{"compound": "YTaO4", "space_group": "C2/c", "system": "(110) facet, from the bulk band edges", "method": "ML-hybrid DFT (HSE06)", "VBM depth below vacuum [eV]": 6.32}
{"compound": "La2SnS4", "space_group": "Ama2", "method": "ML-r2SCAN and r2SCAN+rVV10", "ε∞": 7.73}
{"compound": "RuRh3In4", "space_group": "Im-3m", "method": "ML-DFT (PBEsol)", "intrinsic resistivity at 300 K [micro-ohm cm]": 5.1}
{"compound": "In7Ge3", "space_group": "I-4m2", "system": "(100) facet", "method": "ML-RPBE", "work function [eV]": 3.92}